Estimated by a model fitted to DFT

We ran surrogate HSE on a S substitutional on N complexed with a Ti substitutional on Si (S<sub>N</sub>–Ti<sub>Si</sub>) in β-Si<sub>3</sub>N<sub>4</sub> (remark: shallow levels aren't counted) and found that its transition level above valence band (-1/-2) is 5.47 eV. When In interstitial migration in rutile SnO<sub>2</sub> (1+ charge state) is calculated with ML-estimated r²SCAN, the migration barrier is 0.59 eV. When O interstitial migration in zinc blende AlAs (neutral charge state) is calculated with surrogate HSE, the migration barrier is 2.24 eV. When a Be substitutional on Ge complexed with Co in an interstitial position (Be<sub>Ge</sub>–Co<sub>i</sub>) in rutile GeO<sub>2</sub> (P4<sub>2</sub>/mnm) is calculated with ML-HSE, the binding energy (positive if they attract) (between neutral defects) is 6.72 eV. When Cu on Si's site next to interstitial Cu in alpha-quartz SiO2 (P3221) is calculated with ML-HSE (remark: shallow levels aren't counted), the transition level above valence band (-2/-4) is 7.67 eV. When an O substitutional on Ge complexed with Na in an interstitial position (O<sub>Ge</sub>–Na<sub>i</sub>) in zinc blende SiGe (an ordered alloy) is calculated with ML-predicted HSE, the binding energy (positive if they attract) (Fermi level at the valence band's top) is 0.07 eV. We ran surrogate HSE on diffusion of C-site Bi via C vacancies in 3C-SiC (1- charge state) and found that its migration barrier is 5.47 eV. When Fe migration by the interstitial mechanism in GaN (P63mc) (wurtzite, charge +3) is calculated with surrogate r²SCAN, the migration barrier is 1.51 eV. We ran ML-HSE on Ag on a lattice site complexed with Ge on a lattice site (Ag<sub>C</sub>–Ge<sub>C</sub>) in C (Fd-3m) and found that its binding energy (positive if they attract) (Ag_C(-3) + Ge_C(0) → Ag_C–Ge_C(-3)) is -1.25 eV. We ran ML-predicted HSE on Ga on P's site next to Ge on In's site in zinc-blende InP (F-43m) and found that its binding energy (positive if they attract) (Ga_P(0) + Ge_In(+1) → Ga_P–Ge_In(+1)) is 0.57 eV. We ran surrogate r²SCAN on diffusion of O-site Se via O vacancies in wurtzite BeO (neutral charge state) and found that its migration barrier is 5.39 eV. When Cu in an interstitial position complexed with N in an interstitial position (Cu<sub>i</sub>–N<sub>i</sub>) in diamond cubic Si (Fd-3m) is calculated with ML-HSE (remark: shallow levels aren't counted), the transition level above valence band (+2/+1) is 0.01 eV. When Ca on Mo's site next to Se on S's site in 2H-MoS2 (P63/mmc) is calculated with ML-estimated HSE, the binding energy (positive if they attract) (Ca_Mo(-1) + Se_S(0) → Ca_Mo–Se_S(-1)) is 0.12 eV. When a K substitutional on Al complexed with Cr in an interstitial position (K<sub>Al</sub>–Cr<sub>i</sub>) in wurtzite AlN is calculated with estimated HSE, the binding energy (positive if they attract) (Fermi level at the valence band's top) is 0.41 eV. We ran surrogate r²SCAN on Nb interstitial migration in β-Ga<sub>2</sub>O<sub>3</sub> (5+ charge state) and found that its migration barrier is 1.63 eV. We ran ML-estimated HSE on Ti on B's site next to interstitial Ni in h-BN (P63/mmc) and found that its binding energy (positive if they attract) (Ti_B(0) + Ni_i(0) → Ti_B–Ni_i(0)) is 1.22 eV. When Au interstitial migration in rhombohedral YOF (3+ charge state) is calculated with ML-predicted HSE, the migration barrier is 2.04 eV. When a Te substitutional on O complexed with a vacancy on the O sublattice (Te<sub>O</sub>–V<sub>O</sub>) in B4 ZnO is calculated with surrogate HSE (remark: shallow levels aren't counted), the transition level below conduction band (+2/0) is 0.9 eV. When Al on a lattice site complexed with Mn in an interstitial position (Al<sub>Ge</sub>–Mn<sub>i</sub>) in diamond-cubic Ge (Fd-3m) is calculated with surrogate HSE, the binding energy (positive if they attract) (Al_Ge(-1) + Mn_i(+2) → Al_Ge–Mn_i(+1)) is 0.89 eV. When a Sn substitutional on Ca complexed with a vacancy on the Ca sublattice (Sn<sub>Ca</sub>–V<sub>Ca</sub>) in CaF<sub>2</sub> (Fm-3m) is calculated with ML-predicted HSE, the binding energy (positive if they attract) (Sn_Ca(-1) + v_Ca(-2) → Sn_Ca–v_Ca(-3)) is -0.51 eV. When a vacancy on the Zr sublattice complexed with Cu in an interstitial position (V<sub>Zr</sub>–Cu<sub>i</sub>) in monoclinic ZrO<sub>2</sub> (P2<sub>1</sub>/c) is calculated with surrogate HSE (remark: shallow levels aren't counted), the transition level above valence band (-1/-2) is 1.8 eV. We ran ML-estimated HSE on an As-on-Ga antisite defect complexed with a Cl substitutional on As (As<sub>Ga</sub>–Cl<sub>As</sub>) in CuAu-I ordered InGaAs<sub>2</sub> (P-4m2) (an ordered alloy) and found that its binding energy (positive if they attract) (between neutral defects) is 1.37 eV. When a C substitutional on O complexed with Fe in an interstitial position (C<sub>O</sub>–Fe<sub>i</sub>) in tetragonal SrTiO<sub>3</sub> is calculated with ML-HSE, the binding energy (positive if they attract) (C_O(0) + Fe_i(+1) → C_O–Fe_i(+1)) is 0.6 eV. We ran ML-estimated HSE on a Se substitutional on P complexed with a Zr substitutional on Ga (Se<sub>P</sub>–Zr<sub>Ga</sub>) in zinc blende GaP (F-43m) (remark: shallow levels aren't counted) and found that its transition level above valence band (+2/+1) is 1.23 eV.